# Approximate values from a learned model

ML-HSE06 + spin-orbit coupling predicts that GaSb/InPSb (Sb content 18.75%), coherently strained to (001)-oriented GaSb (remark: this method failed a lab check) has a conduction band offset ΔEc (positive if lower in GaSb) of -0.50 eV.